Estimated by a model fitted to DFT

Within estimated r2SCAN+rVV10, a film of tetragonal VNi3 (101) on cubic lanthanum bismuthide (100) is found to have a work of separation of 2.5 J/m².
P4/mmm MnPd(110) on C2/m CoGe(001) was studied in estimated r2SCAN+rVV10, where its work of separation equals 3.43 J/m².
Within estimated r2SCAN+rVV10, a film of cubic Ti3InN (110) on orthorhombic lanthanum lutetium oxide (100) (remark: this method failed a lab check: work of separation) is found to have a work of separation of 2.52 J/m².
Within estimated r2SCAN+rVV10, a film of gallium (010) on Sr-terminated strontium hafnate (101) (remark: this method failed a lab check: a work of adhesion's change between two substrates) is found to have a work of separation of 0.91 J/m².
Within estimated r2SCAN+rVV10, a film of cubic titanium carbide (100) on tetragonal ruthenium dioxide (100) is found to have a work of separation of 2.49 J/m².
a film of cubic chromium (100) on cubic aluminum arsenide (110) was studied in estimated r2SCAN+rVV10 (remark: this method failed a lab check: work of separation), where its work of separation equals 2.03 J/m².
Within estimated r2SCAN+rVV10, I4/mmm Gd2BiO2(101) on I4/mmm Y2BiO2(103) is found to have a work of separation of 1.09 J/m².
a film of rhodium (111) on C49-structured titanium disilicide (010) was studied in estimated r2SCAN+rVV10 (remark: this method has passed no lab check, and failed one on pairs that react), where its work of separation equals 4.88 J/m².
a film of copper (001) on vanadium disilicide (11−21) was studied in estimated r2SCAN+rVV10 (remark: this method has passed no lab check, and failed one on pairs that react), where its work of separation equals 3.09 J/m².
Within estimated r2SCAN+rVV10, a film of tetragonal dihafnium silicide (101) on rhombohedral PtTe (0001) is found to have a work of separation of 1.81 J/m².
Within estimated r2SCAN+rVV10, a film of cubic thorium mononitride (111) on cubic HfIr3 (111) is found to have a work of separation of 4.42 J/m².
Within estimated r2SCAN+rVV10, a film of titanium aluminide (101) on sodium tantalate (001) (remark: this method failed a lab check: a work of adhesion's change between two substrates) is found to have a work of separation of 1.83 J/m².
Within estimated r2SCAN+rVV10, Pnma Ni2Si(001) on Fm-3m TbN(100) (remark: this method failed a lab check: work of separation) is found to have a work of separation of 2.34 J/m².
Within estimated r2SCAN+rVV10, a film of hexagonal SrAgP (10-10) on orthorhombic Cu2CdSiSe4 (010) is found to have a work of separation of 0.54 J/m².
Within estimated r2SCAN+rVV10, P-6m2 LiPd(10-10) on P-3m1 ZrS2(0001) (remark: this method failed a lab check: work of separation) is found to have a work of separation of 1.43 J/m².
a film of cubic Ti3AlN (100) on hexagonal tungsten mononitride (0001) was studied in estimated r2SCAN+rVV10, where its work of separation equals 4.89 J/m².